Estimates, from a fitted model

# ML-estimated band-gap energy [eV]; ML-estimated formation enthalpy [eV per atom]; ML-estimated volume per atom [Å³ per atom]
HgC3H4SN3Cl: 3.5, 0.03, 13.60
Mg0.2Ba0.8GeN2: 3.2, -0.75, 15.26
MgLa2BaO5: 5.0, -3.43, 15.28
Nb0.02Ti0.98S2: 0.75, -1.44, 19.17
Tl0.03K1.97ZnTe2: 2.7, -0.98, 35.5
Lu0.67Tm0.33VO4: 3.6, -3.14, 12.92
InAs2Se4I: 1.6, -0.28, 27.9
RhAgS2: 1.1, -0.40, 18.29